Crystal & Symmetry & Method & R at λ = 450 nm [%] \\
\hline
AlGeMnRh & No. 216 & ML-r2SCAN & 45 \\
ThFeAl4 & Pmma & ML-r2SCAN & 55 \\
AuPPt₅ & No. 123 & ML-r2SCAN & 55 \\
Hf₂La₃Ru₄ & No. 12 & ML-r2SCAN & 53 \\
B₃Ge₂HfSr₂ & No. 156 & ML-r2SCAN & 36 \\
GeInPt₂ & No. 11 & ML-r2SCAN & 51 \\
Bi₂GaRh₅ & No. 139 & ML-r2SCAN & 60 \\
Ga₃Li₃MgMn₆Zn₄ & No. 160 & ML-r2SCAN & 52 \\
Cu₂Ga₃Mn₆Mo₅ & No. 111 & ML-r2SCAN & 54 \\
Sc4PdZnAl2 & R-3m & ML-r2SCAN & 46 \\
Au₃PtY₂ & No. 8 & ML-r2SCAN & 46 \\
PdPu & No. 129 & ML-r2SCAN & 47 \\